Properties predicted by machine learning for known or invented materials (not calculations)

monolayer MoSSe (S side down) on Ti2CCl2 by ML-r²SCAN+rVV10 => unrelaxed W_sep 0.30 J m-2
1L-HfSe₂ on a Sn (100) electrode by ML-r²SCAN+rVV10 => unrelaxed W_sep 0.40 J m-2
1L-PtSe₂ on a Rh (100) electrode by ML-r²SCAN+rVV10 => unrelaxed W_sep 1.95 J m-2
monolayer PtS2 on Cu(100) by ML-r²SCAN+rVV10 => unrelaxed W_sep 1.40 J m-2
monolayer BiOCl on TaN(110) by ML-r²SCAN+rVV10 => unrelaxed W_sep 2.50 J m-2
1L-GaTe on a CoSi₂ (111) electrode by ML-r²SCAN+rVV10 => unrelaxed W_sep 0.33 J m-2
1L-MoS₂ on a W (110) electrode by ML-r²SCAN+rVV10 => unrelaxed W_sep 1.91 J m-2
1L-PtS₂ on a Cu (111) electrode by ML-r²SCAN+rVV10 => unrelaxed W_sep 1.34 J m-2
1L-phosphorene on a Nb (100) electrode by ML-r²SCAN+rVV10 => unrelaxed W_sep 6.38 J m-2
1L-ZrS₂ on an Au (100) electrode by ML-r²SCAN+rVV10 => unrelaxed W_sep 0.73 J m-2
monolayer antimonene on TaN(110) by ML-r²SCAN+rVV10 => unrelaxed W_sep 2.48 J m-2
1L-phosphorene on a Co (0001) electrode by ML-r²SCAN+rVV10 => unrelaxed W_sep 3.27 J m-2
monolayer MoSSe (Se side down) on Au(111) by ML-r²SCAN+rVV10 => unrelaxed W_sep 0.63 J m-2
1L-GaSe on a Nb₂CS₂ electrode by ML-r²SCAN+rVV10 => unrelaxed W_sep 0.28 J m-2
1L-ZrS₃ on a Cu (110) electrode by ML-r²SCAN+rVV10 => unrelaxed W_sep 1.98 J m-2
1L-MoSSe (S side down) on a Sc (0001) electrode by ML-r²SCAN+rVV10 => unrelaxed W_sep 3.03 J m-2
1L-PdSe₂ on a VTe₂ electrode by ML-r²SCAN+rVV10 => unrelaxed W_sep 0.27 J m-2
1L-GeS on a CoSi₂ (110) electrode by ML-r²SCAN+rVV10 => unrelaxed W_sep 1.81 J m-2
monolayer GaTe on As(0001) by ML-r²SCAN+rVV10 => unrelaxed W_sep 0.21 J m-2
1L-PtTe₂ on a RuAl (110) electrode by ML-r²SCAN+rVV10 => unrelaxed W_sep 1.86 J m-2
1L-GeS on an As (0001) electrode by ML-r²SCAN+rVV10 => unrelaxed W_sep 0.32 J m-2
1L-BiOCl on an Al (110) electrode by ML-r²SCAN+rVV10 => unrelaxed W_sep 0.34 J m-2
monolayer InSe on Ni(100) by ML-r²SCAN+rVV10 => unrelaxed W_sep 1.88 J m-2
1L-h-BN on an Ag (111) electrode by ML-r²SCAN+rVV10 => unrelaxed W_sep 0.41 J m-2